ML estimates (not simulated directly):

Sr3LaGeCrO8 in Amm2 (at 300 K) was studied in ML-r2SCAN+U, where its 90% quantile of the κL-weighted phonon frequency distribution equals 272 cm^-1. BaCaMgAsP in Cmc21, No. 36 (at 300 K) was studied in ML-r2SCAN+rVV10, where its 90% quantile of the κL-weighted phonon frequency distribution equals 152 cm^-1. Ba3Mg10Fe5O18 in C2/m, No. 12 (at 300 K) was studied in ML-r2SCAN+U, where its 90% quantile of the κL-weighted phonon frequency distribution equals 301 cm^-1. LaVO4 in P21/c (at 300 K) was studied in ML-DFT-r2SCAN, where its 90% quantile of the κL-weighted phonon frequency distribution equals 245 cm^-1. Within ML-DFT-r2SCAN, CsSi3BP4 in Pbcm (at 300 K) is found to have a 90% quantile of the κL-weighted phonon frequency distribution of 327 cm^-1. GaAu3Co4O12 in Im-3 (at 300 K) was studied in ML-r2SCAN+U, where its 90% quantile of the κL-weighted phonon frequency distribution equals 217 cm^-1. Within ML-DFT-r2SCAN, BaMg2H6 in P4/mmm, No. 123 (at 300 K) is found to have a 90% quantile of the κL-weighted phonon frequency distribution of 202 cm^-1. YTeCl in Pnma, No. 62 (at 300 K) was studied in ML-r2SCAN+rVV10, where its 90% quantile of the κL-weighted phonon frequency distribution equals 112 cm^-1. Sr4PuU3F24 in I4/m, No. 87 (at 300 K) was studied in ML-DFT-r2SCAN, where its 90% quantile of the κL-weighted phonon frequency distribution equals 141 cm^-1. MgInCrS4 in Imma, No. 74 (at 300 K) was studied in ML-DFT-r2SCAN, where its 90% quantile of the κL-weighted phonon frequency distribution equals 127 cm^-1. DySc(AsO4)2 in I-4m2, No. 119 (at 300 K) was studied in ML-DFT-r2SCAN, where its 90% quantile of the κL-weighted phonon frequency distribution equals 193 cm^-1. Within ML-r2SCAN+U, BaCo(AsO4)2 in R-3, No. 148 (at 300 K) is found to have a 90% quantile of the κL-weighted phonon frequency distribution of 241 cm^-1. Within ML-r2SCAN+U, SrHf2FeF12 in P31, No. 144 (at 300 K) is found to have a 90% quantile of the κL-weighted phonon frequency distribution of 198 cm^-1. Within ML-DFT-r2SCAN, Pb2TeO6 in P312 (at 300 K) is found to have a 90% quantile of the κL-weighted phonon frequency distribution of 280 cm^-1. AgCrGeS4 in P21 (at 300 K) was studied in ML-DFT-r2SCAN, where its 90% quantile of the κL-weighted phonon frequency distribution equals 181 cm^-1. Within ML-r2SCAN+rVV10, KBi4O6Br in R3, No. 146 (at 300 K) is found to have a 90% quantile of the κL-weighted phonon frequency distribution of 191 cm^-1. Within ML-DFT-r2SCAN, CdAu2O4 in I41/a, No. 88 (at 300 K) is found to have a 90% quantile of the κL-weighted phonon frequency distribution of 145 cm^-1. AgGe2SbSe6 in P-1 (at 300 K) was studied in ML-r2SCAN+rVV10, where its 90% quantile of the κL-weighted phonon frequency distribution equals 96 cm^-1. Na3FeN2 in Ibam, No. 72 (at 300 K) was studied in ML-DFT-r2SCAN, where its 90% quantile of the κL-weighted phonon frequency distribution equals 252 cm^-1. Within ML-r2SCAN+rVV10, Ba3PtS5 in I4/mcm, No. 140 (at 300 K) is found to have a 90% quantile of the κL-weighted phonon frequency distribution of 113 cm^-1. Within ML-r2SCAN+rVV10, RbBiTeSe in P-1, No. 2 (at 300 K) is found to have a 90% quantile of the κL-weighted phonon frequency distribution of 73.5 cm^-1. BaAu2O4 in I41/a, No. 88 (at 300 K) was studied in ML-DFT-r2SCAN, where its 90% quantile of the κL-weighted phonon frequency distribution equals 108 cm^-1. ordered Na1.5K0.5Te in P63mc, No. 186 (at 300 K) was studied in ML-r2SCAN+rVV10, where its 90% quantile of the κL-weighted phonon frequency distribution equals 77 cm^-1. Within ML-r2SCAN+rVV10, Ca4Th6Al4Te9Se13 in Cmm2, No. 35 (at 300 K) is found to have a 90% quantile of the κL-weighted phonon frequency distribution of 81 cm^-1.